| Formula | Symmetry | Method | Remark | Result |
|---|---|---|---|---|
| Nb2ReRuTi2 | Pmma, no. 51 | ML-r²SCAN | - | incompressibility 214 GPa |
| AlGaAs (Al content 62.5%)/AlGaAs (Al content 37.5%) heterojunction, (001) orientation, at the in-plane lattice constant of GaAs | - | ML-HSE06 + spin-orbit coupling | this method failed a lab check | valence-band edge of Al0.625Ga0.375As above that of Al0.375Ga0.625As -0.14 eV |
| AsGaLa2(111) | Cmcm, no. 63 | ML-RPBE | - | DFT-RPBE adsorption energy E_ads of N -1.15 eV |
| β-Ga2O3/β-(Al0.75Ga0.25)2O3 heterojunction, (010) orientation, at the in-plane lattice constant of β-Al1.25In0.25Ga0.5O3 | - | an ML model of a dielectric-dependent hybrid + spin-orbit coupling | this method failed a lab check | conduction-band edge of β-Al1.5Ga0.5O3 above that of β-Ga2O3 1.52 eV |